Values estimated by a neural network for real and hypothetical materials (not first-principles results).

crystal  space group  method  remark  result
TlBrSe4  I41/a  ML-HSE06  -  static k value 21
Cr8C (chromium carbide)  P-6  ML-r2SCAN  -  predicted energy gap 0.0 eV
NbPtSi on InGaAs2(001)  -  ML-r2SCAN with HSE06 band edges  this method failed a lab check  n-SBH 0.0 eV
Sr-Pd-Ti compound SrPd6Ti12  R-3m  ML-r2SCAN  -  predicted energy gap 0.0 eV